Estimates, from a fitted model

For each compound: ML-estimated volume per atom [Å³]; ML-estimated Debye temperature θ_D [K]; ML-estimated bulk modulus [GPa]; ML-estimated melting point [K]
sodium gadolinium ruthenium oxide Na3Gd14Ru6O36, 12.5 399 148 1925
Nb2Ni, 15.6 357 203 1752
RbScPdO3, 15.0 364 85 1617
HfNa4S4, 24 251 27.7 1201
ZrP2S6, 24 213 17.6 1062
SrSi2H3PO9, 10.1 569 78 1121
chromium ruthenium silicide Cr11Ru6Si6, 12.2 583 211 2032
K3BiP4CaO14, 14.9 370 44.6 1178
HoH7Si2P2O8, 10.8 405 40.7 820
NaFeSe2O6, 13.8 325 43.5 920
LaSi2Ir3, 16.6 376 200 2333
HfSiNi2 (space group P4/mmm), 13.4 352 176 1819
titanium tungsten oxide Ti2W3O4, 11.7 426 240 2108
CeCr4H2BrO8, 11.4 469 118 1783
Ba2La0.8Sm0.2TaO6, 16.0 336 130 2493
GeP2H17C6Br3O2, 12.4 210 9.8 369